Estimates for ideal, clean interfaces

| compound | theory | remark | separation work [J/m^2] |
|---|---|---|---|
| Pm-3m BaMoO3(110) on Pnma Sb2Se3(100) | ML-predicted r2SCAN+rVV10 | this method failed a lab check: work of separation | 0.81 |
| iridium oxide (100)/barium cerate (001) junction | ML-predicted r2SCAN+rVV10 | this method failed a lab check: work of separation | 2.06 |
| Pm-3m Cu3Au(110) on R-3m B6P(10-11) | ML-predicted r2SCAN+rVV10 | this method failed a lab check: work of separation | 3.06 |
| cadmium(0001)/tin selenide (100) (Pnma) junction | ML-predicted r2SCAN+rVV10 | this method failed a lab check: work of separation | 0.53 |
| thallium(10-11)/trichromium silicide (110) junction | ML-predicted r2SCAN+rVV10 | - | 2.38 |
| P63/mmc PdTe(10-10) on Cmcm HfGe2(021) | ML-predicted r2SCAN+rVV10 | - | 1.35 |
| P6/mmm FeSn(10-10) on Fd-3m YPt2(111) | ML-predicted r2SCAN+rVV10 | - | 2.79 |
| thulium(0001)/dimolybdenum carbide (010) junction | ML-predicted r2SCAN+rVV10 | - | 4.15 |
| Ba3As2O8(0001)/potassium phosphide (10-10) junction | ML-predicted r2SCAN+rVV10 | - | 0.83 |
| zirconium carbide (100)/rubidium hexachloroplumbate (100) junction | ML-predicted r2SCAN+rVV10 | this method failed a lab check: work of separation | 0.36 |
| niobium ditelluride (20-1)/niobium pentoxide (100) junction | ML-predicted r2SCAN+rVV10 | this method failed a lab check: work of separation | 0.33 |
| tungsten carbide (10-11)/Pd7Se4(100) junction | ML-predicted r2SCAN+rVV10 | - | 3.16 |
| LuRh2(100)/bismuth oxybromide (001) junction | ML-predicted r2SCAN+rVV10 | this method failed a lab check: work of separation | 0.82 |
| niobium(100)/silver aluminum selenide (101) junction | ML-predicted r2SCAN+rVV10 | this method failed a lab check: work of separation | 2.64 |
| Fm-3m Co(100) on Fm-3m NdS(100) | ML-predicted r2SCAN+rVV10 | - | 2.01 |
| aluminum(100)/KLaTe2(0001) junction | ML-predicted r2SCAN+rVV10 | this method failed a lab check: work of separation | 0.23 |
| Cmcm NbB(001) on P-6m2 WC(10-10) | ML-predicted r2SCAN+rVV10 | - | 4.21 |
| Pm-3m LaPd3(100) on Fm-3m YSe(100) | ML-predicted r2SCAN+rVV10 | - | 2.57 |
| CoPt(001)/Nb4O5(101) junction | ML-predicted r2SCAN+rVV10 | - | 2.67 |
| Fddd Sc2Se3(001) on P-3m1 SnSe2(0001) | ML-predicted r2SCAN+rVV10 | - | 0.31 |
| Hf5Si3(10-10)/titanium trialuminide (001) junction | ML-predicted r2SCAN+rVV10 | - | 3.86 |
| tantalum diantimonide (20-1)/palladium(111) junction | ML-predicted r2SCAN+rVV10 | - | 2.93 |
| BaPdS2(010)/InGaN2(010) [wurtzite (10-10)] junction | ML-predicted r2SCAN+rVV10 | - | 1.6 |
| P6/mmm YGa2(11-20) on P4/nmm LaOF(100) | ML-predicted r2SCAN+rVV10 | this method failed a lab check: work of separation | 1.02 |